CdZnS2 in R3m was studied in ML-r²SCAN, where its incompressibility equals 68 GPa.
rhombohedral CaCu2Te2 in R-3m, No. 166 was studied in ML-r2SCAN+rVV10, where its incompressibility equals 57 GPa.
Within ML-r²SCAN, LaCu2InO5 in Cmc21 is found to have an incompressibility of 131 GPa.
Within ML-r²SCAN, Li2ZrF6 in P-31m is found to have an incompressibility of 71 GPa.